Estimates, from a fitted model

Columns: ML-estimated band gap [eV]; ML-estimated bulk modulus [gigapascals]; ML-estimated thermal conductivity κ [W/(m K)]; ML-estimated average atomic volume [Å³ per atom]
Sr8Bi4Br2S is 1.00 32.2 0.82 35.3
PbP₂V₂O₁₁ is 2.30 69 2.02 12.60
ZnRb₆Br₈ is 5.57 13.7 0.67 37.5
CaNb₂O₃(AsO₄)₂ is 3.38 80 2.31 13.52
Ta₆Cr₂Ag₆S₁₉ is 0.70 85 0.75 18.84
Pb₀.₉₅Zn₀.₀₅HfO₃ is 3.60 128 1.91 14.04
Er₀.₈₅Nd₀.₁₅Cl₃ is 6.10 27.3 1.04 28.4
AgRhS₄Sn is 1.14 83 1.54 19.84